Surrogate-model predictions

According to surrogate r²SCAN+rVV10, the GaO2H(100)/AgInSe2(110) interface has a work of separation of 0.49 J/m².
According to surrogate r²SCAN+rVV10, the Ag(111)/ZrGe2(021) interface has a work of separation of 1.81 J/m².
According to surrogate r²SCAN+rVV10, P213 RhSi(100) on I4/mcm Hf2Si(001) has a work of separation of 4.36 J/m².
At the surrogate r²SCAN+rVV10 level, P-6m2 NbN(10-11) on Fm-3m TiC(100) shows a work of separation of 3.21 J/m².
At the surrogate r²SCAN+rVV10 level, the Ce(001)–Na2O(111) (antifluorite structure) interface (remark: this method failed a lab check: a work of adhesion's change between two substrates) shows a work of separation of 0.88 J/m².
At the surrogate r²SCAN+rVV10 level, the PdHg(101)/PtP2(100) interface (remark: this method failed a lab check: work of separation) shows a work of separation of 1.93 J/m².
According to surrogate r²SCAN+rVV10, I41/amd Mo2N(100) on P63/mcm Hf5Si3(10-11) has a work of separation of 3.51 J/m².
According to surrogate r²SCAN+rVV10, the Pt(110)/RbTbSe2(0001) interface (remark: this method failed a lab check: work of separation) has a work of separation of 0.69 J/m².
At the surrogate r²SCAN+rVV10 level, P63/mmc Mg(0001) on C2/m NiPS3(001) (remark: this method failed a lab check: work of separation) shows a work of separation of 0.44 J/m².
According to surrogate r²SCAN+rVV10, the HfC(100)/Fe(100) interface has a work of separation of 2.68 J/m².
According to surrogate r²SCAN+rVV10, the CuSe2(010)/ScAlO3(001) interface (remark: this method failed a lab check: work of separation) has a work of separation of 0.87 J/m².
According to surrogate r²SCAN+rVV10, the Rh2P(111)/In(110) interface has a work of separation of 2.15 J/m².
According to surrogate r²SCAN+rVV10, the CoAl(110)/NiMnSb(111) interface has a work of separation of 3.41 J/m².
At the surrogate r²SCAN+rVV10 level, the HfN(100)/Ag2O(100) interface (remark: this method failed a lab check: work of separation) shows a work of separation of 3.69 J/m².
According to surrogate r²SCAN+rVV10, the In2S3(001)/Cs2S3(010) interface has a work of separation of 0.66 J/m².
According to surrogate r²SCAN+rVV10, the Pt3Si(11-1)/YbSi2(10-11) interface has a work of separation of 3.19 J/m².
According to surrogate r²SCAN+rVV10, CuAu(101) on MoN-ended MoN(11−20) (δ-MoN structure) (remark: this method has passed no lab check, and failed one on pairs that react) has a work of separation of 2.8 J/m².
At the surrogate r²SCAN+rVV10 level, the Y4C5(010)/RbBr(110) interface (remark: this method failed a lab check: work of separation) shows a work of separation of 0.73 J/m².
At the surrogate r²SCAN+rVV10 level, the NdZn(110)/TiGa3(112) interface shows a work of separation of 2.4 J/m².
At the surrogate r²SCAN+rVV10 level, the Ru(0001)/Te2O5(001) interface (remark: this method failed a lab check: work of separation) shows a work of separation of 1.49 J/m².
According to surrogate r²SCAN+rVV10, the Rh(110)/LiB3O5(100) interface (remark: this method failed a lab check: work of separation) has a work of separation of 0.89 J/m².
At the surrogate r²SCAN+rVV10 level, the CdZnTe2(112) [zincblende (110)]/AgAlSe2(101) interface shows a work of separation of 0.53 J/m².
According to surrogate r²SCAN+rVV10, the LaBi(100)/Ba4Sb2O(001) interface (remark: this method failed a lab check: work of separation) has a work of separation of 0.45 J/m².
At the surrogate r²SCAN+rVV10 level, the Ti3AlC2(0001)/Na3OCl(100) interface (remark: this method failed a lab check: work of separation) shows a work of separation of 2.68 J/m².